Neural-network predictions.

When Cd1 F6 Pt1 (P-31c, #163) is calculated with ML-r²SCAN, the band-gap shift per unit pressure is 22 meV/GPa.

When Au1 Ga3 Hf2 (R-3m, #166) is calculated with ML-r²SCAN, the ρλ along the most favorable axis is 14.2 ×10⁻¹⁶ Ω m².

When C2 Ca1 Ir2 Ru4 Sn30 (R3, #146) is calculated with ML-r²SCAN, the ρ_0λ product is 53.8 ×10⁻¹⁶ Ω m².

We ran ML-r²SCAN shifted to the HSE06 gap on In2 Li2 Se6 Si1 (Imma, #74) and found that its estimated blueshift of the absorption onset from the bandgap is 0.515 eV.